Rough figures, taken from calculations and perturbed at random

| Formula | Space group | System | Theory | Remark | Result |
|---|---|---|---|---|---|
| quartz (silicon(IV) oxide) | P3<sub>2</sub>21, no. 154 | Li<sub>i</sub>-Sn<sub>Si</sub> pair | approximate HSE | the host may rearrange around Sn_Si–Li_i(-1); the host may rearrange around Li_i(-1) | association energy (isolated defects minus complex) for (Sn<sub>Si</sub>-Li<sub>i</sub>)<sup>-</sup> formed from Sn<sub>Si</sub><sup>0</sup> + Li<sub>i</sub><sup>-</sup> 3.46 eV |
| alpha-aluminum(III) oxide | - | La<sub>Al</sub>-Cl<sub>O</sub> pair | approximate HSE | Cl_O–La_Al(-1) has rearranged away from the named sites; the host may rearrange around Cl_O–La_Al(-1); the host may rearrange around Cl_O(-1) | association energy (isolated defects minus complex) for (Cl<sub>O</sub>-La<sub>Al</sub>)<sup>-</sup> formed from Cl<sub>O</sub><sup>-</sup> + La<sub>Al</sub><sup>0</sup> 1.16 eV |
| monoclinic hafnium zirconate (HfZrO<sub>4</sub>) | Pc, no. 7 | La<sub>Zr</sub>-Ga<sub>Hf</sub> pair, ordered alloy | approximate HSE | some electrons of Ga_Hf–La_Zr(-4) may be the host's own; the host may rearrange around Ga_Hf–La_Zr(-4); some electrons of Ga_Hf(-3) may be the host's own; the host may rearrange around Ga_Hf(-3) | association energy (isolated defects minus complex) for n-type limit, E<sub>F</sub> = E<sub>c</sub> -0.09 eV |
| hexagonal gallium mononitride | - | P<sub>N</sub>-Fe<sub>Ga</sub> pair | approximate HSE | - | association energy (isolated defects minus complex) for (Fe<sub>Ga</sub>-P<sub>N</sub>)<sup>0</sup> formed from Fe<sub>Ga</sub><sup>0</sup> + P<sub>N</sub><sup>0</sup> 0.04 eV |
| rhombohedral lanthanum aluminium oxide | - | v<sub>La</sub>-Hf<sub>Al</sub> pair | approximate HSE | - | association energy (isolated defects minus complex) for (Hf<sub>Al</sub>-v<sub>La</sub>)<sup>-</sup> formed from Hf<sub>Al</sub><sup>+</sup> + v<sub>La</sub><sup>2-</sup> 1.19 eV |
| monoclinic gallium sesquioxide | - | S<sub>O</sub>-Fe<sub>Ga</sub> pair | approximate HSE | - | association energy (isolated defects minus complex) for neutral defects 0.04 eV |
| monoclinic hafnium(IV) oxide | - | Cu<sub>i</sub>-Sn<sub>Hf</sub> pair | approximate HSE | - | association energy (isolated defects minus complex) for neutral defects 1.24 eV |
| alpha-quartz germanium(IV) oxide | P3<sub>1</sub>21, no. 152 | N<sub>O</sub>-F<sub>O</sub> pair | approximate HSE | the host may rearrange around F_O–N_O(+3); F_O–N_O(+3) may not be converged; the host may rearrange around N_O(+2) | association energy (isolated defects minus complex) for (F<sub>O</sub>-N<sub>O</sub>)<sup>3+</sup> formed from F<sub>O</sub><sup>+</sup> + N<sub>O</sub><sup>2+</sup> -0.67 eV |
| 3C-SiC | F-43m | B on C's site next to P on Si's site | approximate HSE | - | association energy (isolated defects minus complex) for p-type limit, E<sub>F</sub> = E<sub>v</sub> 0.27 eV |
| hexagonal boron nitride | - | v<sub>B</sub>-C<sub>B</sub> pair | approximate HSE | v_B can rearrange into a lower defect | association energy (isolated defects minus complex) for (C<sub>B</sub>-v<sub>B</sub>)<sup>2-</sup> formed from C<sub>B</sub><sup>0</sup> + v<sub>B</sub><sup>2-</sup> 2.75 eV |
| diamond cubic Si | Fd-3m | Sn on Si's site next to Te on Si's site | approximate HSE | - | association energy (isolated defects minus complex) for (Sn<sub>Si</sub>-Te<sub>Si</sub>)<sup>2+</sup> formed from Sn<sub>Si</sub><sup>0</sup> + Te<sub>Si</sub><sup>2+</sup> 0.23 eV |
| wurtzite AlN | P63mc | B on Al's site next to O on N's site | approximate HSE | - | association energy (isolated defects minus complex) for (B<sub>Al</sub>-O<sub>N</sub>)<sup>-</sup> formed from B<sub>Al</sub><sup>0</sup> + O<sub>N</sub><sup>-</sup> 1.26 eV |
| bixbyite scandium sesquioxide | - | v<sub>O</sub>-Si<sub>Sc</sub> pair | approximate HSE | - | association energy (isolated defects minus complex) for (Si<sub>Sc</sub>-v<sub>O</sub>)<sup>-</sup> formed from Si<sub>Sc</sub><sup>-</sup> + v<sub>O</sub><sup>0</sup> 1.51 eV |
| tetragonal strontium titanium trioxide | - | v<sub>Sr</sub>-v<sub>O</sub> pair | approximate HSE | sensitive to the host's soft mode; the perfect host can distort, which the reference lacks; the host may rearrange around v_Sr(0) | association energy (isolated defects minus complex) for neutral defects 5.46 eV |
| InGaZnO4 | P2/m | interstitial F next to interstitial H, an ordered alloy | approximate HSE | F_i can rearrange into a lower defect | association energy (isolated defects minus complex) for E<sub>F</sub> = E<sub>v</sub> + E<sub>g</sub>/2 0.55 eV |
| zinc-blende SiGe | - | v<sub>Ge</sub>-Sn<sub>Ge</sub> pair, ordered alloy | approximate HSE | Sn_Ge–v_Ge(0) can rearrange into a lower defect; Sn_Ge(0) can rearrange into a lower defect; v_Ge(0) can rearrange into a lower defect | association energy (isolated defects minus complex) for (Sn<sub>Ge</sub>-v<sub>Ge</sub>)<sup>0</sup> formed from Sn<sub>Ge</sub><sup>0</sup> + v<sub>Ge</sub><sup>0</sup> 0.53 eV |
| 2H-tungsten(IV) sulfide | - | v<sub>W</sub>-C<sub>S</sub> pair | approximate HSE | - | association energy (isolated defects minus complex) for (C<sub>S</sub>-v<sub>W</sub>)<sup>-</sup> formed from C<sub>S</sub><sup>0</sup> + v<sub>W</sub><sup>-</sup> 1.21 eV |
| B4 zinc monoxide | - | In<sub>Zn</sub>-F<sub>O</sub> pair | approximate HSE | - | association energy (isolated defects minus complex) for neutral defects -0.17 eV |
| zircon-type ZrSiO<sub>4</sub> | - | Y<sub>Zr</sub>-Y<sub>Zr</sub> pair | approximate HSE | - | association energy (isolated defects minus complex) for (Y<sub>Zr</sub>-Y<sub>Zr</sub>)<sup>0</sup> formed from Y<sub>Zr</sub><sup>0</sup> + Y<sub>Zr</sub><sup>0</sup> 0.73 eV |
| cubic calcium difluoride (CaF<sub>2</sub>) | Fm-3m, no. 225 | H<sub>i</sub>-Na<sub>Ca</sub> pair | approximate HSE | - | association energy (isolated defects minus complex) for neutral defects 6.44 eV |
| zinc-blende ZnS | F-43m, no. 216 | H<sub>i</sub>-v<sub>Zn</sub> pair | approximate HSE | - | association energy (isolated defects minus complex) for (v<sub>Zn</sub>-H<sub>i</sub>)<sup>-</sup> formed from v<sub>Zn</sub><sup>2-</sup> + H<sub>i</sub><sup>+</sup> 2.48 eV |
| Cu2O | Pn-3m | Cl on O's site next to Cl on O's site | approximate HSE | the host may rearrange around Cl_O(-1) | association energy (isolated defects minus complex) for (Cl<sub>O</sub>-Cl<sub>O</sub>)<sup>0</sup> formed from Cl<sub>O</sub><sup>-</sup> + Cl<sub>O</sub><sup>+</sup> 1.27 eV |
| C | Fd-3m | Si on C's site next to interstitial H | approximate HSE | Si_C–H_i(0) is lower with its parts further apart | association energy (isolated defects minus complex) for (Si<sub>C</sub>-H<sub>i</sub>)<sup>0</sup> formed from Si<sub>C</sub><sup>0</sup> + H<sub>i</sub><sup>0</sup> -0.24 eV |
| zinc-blende gallium monoarsenide | - | v<sub>As</sub>-N<sub>As</sub> pair | approximate HSE | N_As–v_As can rearrange into a lower defect; v_As can rearrange into a lower defect | association energy (isolated defects minus complex) for (N<sub>As</sub>-v<sub>As</sub>)<sup>+</sup> formed from N<sub>As</sub><sup>0</sup> + v<sub>As</sub><sup>+</sup> 0.03 eV |